According to ML-r²SCAN+rVV10, K2MnZr2Se6 in C2/m has a direction-averaged phonon thermal conductivity of the isotopically pure crystal at 300 K from the Boltzmann transport equation with r2SCAN of 1.39 W m-1 K-1.

According to ML-HSE06, on the structure from r²SCANh, Ba4OsS3O12 in P4_2/mnm has an ε_∞ (HSE06) of 3.23.

At the ML-r²SCAN+rVV10 level, a-Si–Ta–O–N (31.2 at.% Si, 5.1 at.% Ta, 40.8 at.% O and 22.9 at.% N) (remark: a learned potential made the glass) shows a Young's modulus (Y) of 123 GPa.

At the ML-r²SCAN with HSE06's shift level, amorphous Ga29Sb27Se20Te24 (remark: a learned potential made the glass; this method failed a lab check) shows an estimated optical gap E_opt from Tauc extrapolation of 0.76 eV.

According to ML-r²SCAN with HSE06 band edges, CdS(0001) covered by Zr3Si2 (remark: this method failed a lab check) has an n-type Schottky barrier height of -0.33 eV.

According to ML-r²SCAN+rVV10, SrGa2GeS6 in P1 has a shear modulus of 18.2 GPa.

At the ML-r2SCAN level, the (130) surface of MgZn2O3 in Immm shows a valence band maximum below the vacuum level of 5.05 eV.

At the ML-r²SCAN with HSE06's shift level, amorphous Ta52Si38La10 oxide (remark: a learned potential made the glass; this method failed a lab check) shows an estimated optical gap E_opt from Tauc extrapolation of 5.02 eV.

According to ML-r2SCAN, Al2Zn12Te3S11 in P2_12_12_1 has a bulk modulus B of 66 GPa.

According to ML-r2SCAN, GaN(000-1) covered by HfGa2 has an interfacial energy of 0.65 J m⁻².

At the ML-r²SCAN+rVV10 level, a-La–Ti–Al–Hf–O (21.1 at.% La, 9.8 at.% Ti, 5.3 at.% Al, 1.5 at.% Hf and 62.3 at.% O) (remark: a learned potential made the glass) shows a ΔE_f of -3.61 eV/atom.

At the ML-GW (G₀W₀@HSE06) level, Na3GaSb2(OH)2F10 in P1 shows an estimated E_g of 8.17 eV.